At the ML-r2SCAN level, Sn4Lu3Se8 (C2/m, monoclinic) shows a volume of 27.7 Å³/atom. According to ML-r2SCAN, La4Y6Zn5Ge10 (R-3m, rhombohedral) has a volume of 23.0 Å³/atom. According to ML-r2SCAN, ZrInGa2Cu2Ag18 (R-3m) has a volume of 17.2 Å³/atom. According to ML-r2SCAN, ScV4Zn5 (Ima2, orthorhombic) has a volume of 15.0 Å³/atom. At the ML-r2SCAN level, SbIn4Sn2 (P4_2/mnm, tetragonal) shows a volume of 29.3 Å³/atom. At the ML-r2SCAN level, Sr2As2O7 (strontium pyroarsenate) (Fd-3m, cubic) shows a volume of 11.7 Å³/atom. At the ML-r2SCAN+U level, V4Cu10NiO20 (Pmm2, orthorhombic) shows a volume of 11.6 Å³/atom. At the ML-r2SCAN level, Fe14Ge4Te5 (Cmmm, orthorhombic) shows a volume of 17.9 Å³/atom.